* monolayer molybdenum disulfide/nickel disilicide (110) interface: ML-r2SCAN+rVV10 unrelaxed work of separation 0.37 J/m²
* monolayer bismuth telluride/graphite interface: ML-r2SCAN+rVV10 unrelaxed work of separation 0.26 J/m²
* monolayer tin disulfide/niobium (100) interface: ML-r2SCAN+rVV10 unrelaxed work of separation 8.64 J/m²
* monolayer tin monoxide/titanium ditelluride interface: ML-r2SCAN+rVV10 unrelaxed work of separation 0.22 J/m²
* monolayer tin monosulfide/titanium ditelluride interface: ML-r2SCAN+rVV10 unrelaxed work of separation 0.33 J/m²
* monolayer tin monosulfide/graphite interface: ML-r2SCAN+rVV10 unrelaxed work of separation 0.31 J/m²
* monolayer phosphorene/cobalt disilicide (111) interface: ML-r2SCAN+rVV10 unrelaxed work of separation 1.28 J/m²
* monolayer MoSSe (Se side down)/lead (100) interface: ML-r2SCAN+rVV10 unrelaxed work of separation 0.38 J/m²
* monolayer lead iodide/rhodium ditelluride interface: ML-r2SCAN+rVV10 unrelaxed work of separation 0.21 J/m²
* monolayer hafnium diselenide/yttrium (0001) interface: ML-r2SCAN+rVV10 unrelaxed work of separation 2.13 J/m²
* monolayer bismuth oxychloride/magnesium (0001) interface: ML-r2SCAN+rVV10 unrelaxed work of separation 0.33 J/m²
* monolayer phosphorene/vanadium ditelluride interface: ML-r2SCAN+rVV10 unrelaxed work of separation 0.30 J/m²